Estimated by a model fitted to DFT

ML-predicted r2SCAN+rVV10 run on Nb3Sn(100) on Cu3VS4(100) (remark: this method failed a lab check: work of separation) finished: work of separation = 2.16 J/m²
ML-predicted r2SCAN+rVV10 run on Ba2CaWO6(101) on CuInSe2(103) finished: work of separation = 1.15 J/m²